Estimates, from a fitted model

Co₄AlLa is characterized by a room-temperature ML-estimated Poisson ratio of 0.30.